Output of a DFT surrogate for possibly hypothetical materials (not first-principles results).

According to ML-HSE06, Sr3OsAs5O18 (R32) has an electronic contribution to the dielectric constant of 3.13. At the ML-r2SCAN level, the strontium zinc platinum oxide Sr₂ZnPtO₆ (I4/m, tetragonal) shows a predicted energy band gap of 0.00 eV. At the ML-r2SCAN level, monazite PrPO₄ shows an incompressibility of 123 GPa. According to ML-r2SCAN+rVV10, the tetragonal PdHg(101)/cubic GaSb(100) interface, lattice match 2 (remark: this method failed a lab check) has a work of separation of 1.48 J/m2.